# Values estimated by a neural network (not simulated directly)

1. bilayer InTe (space group 194): ML-r2SCAN+rVV10 (remark: this method failed a lab check) work of separation 0.229 J/m2
2. MnSe2 (2L): ML-r2SCAN+rVV10 (remark: this method failed a lab check) work of separation 0.316 J/m2